# Predictions of a model fitted to DFT for real and hypothetical materials (not simulated directly)

Q: What does ML-r2SCAN give for YMgNi (space group P4/nmm)?
A: The electron-phonon resistivity at 300 K is 30.5 μΩ-cm.

Q: What does ML-PBEsol + SOC give for CaAl12 (space group I4/mmm)?
A: The electron-phonon resistivity at 300 K is 9.4 μΩ-cm.

Q: What does ML-PBEsol + SOC give for Y$_8$Zr$_4$Cu$_3$At$_2$Au (space group #14)?
A: The electron-phonon resistivity at 300 K is 201 μΩ-cm.

Task: estimate the ML-r2SCAN result for VNbN$_4$ (space group #187).
Answer: electron-phonon resistivity at 300 K 55 μΩ-cm

Q: What does ML-r2SCAN give for La$_{12}$Si$_4$Ge$_2$TeS$_2$ (space group #123)?
A: The electron-phonon resistivity at 300 K is 113 μΩ-cm.

Q: What does ML-r2SCAN give for Sn$_3$Cr$_2$Ti$_6$GeC$_5$ (space group #194)?
A: The electron-phonon resistivity at 300 K is 35.0 μΩ-cm.

Task: estimate the ML-r2SCAN result for RhPt3Ge4 (space group Pm).
Answer: electron-phonon resistivity at 300 K 33.9 μΩ-cm

Task: estimate the ML-PBEsol result for BiFeO4 (space group I41md).
Answer: electron-phonon resistivity at 300 K 46.1 μΩ-cm

Q: What does ML-r2SCAN give for Sc3GeSe2 (space group P4mm)?
A: The electron-phonon resistivity at 300 K is 23.2 μΩ-cm.

Task: estimate the ML-PBEsol + SOC result for Zn$_2$MgSi$_2$ (space group #139).
Answer: electron-phonon resistivity at 300 K 21.2 μΩ-cm

Task: estimate the ML-r2SCAN result for Cr$_3$Ba$_2$P$_3$ (space group #121).
Answer: electron-phonon resistivity at 300 K 128 μΩ-cm

Q: What does ML-PBEsol give for Pd$_4$Ca (space group #187)?
A: The electron-phonon resistivity at 300 K is 26.6 μΩ-cm.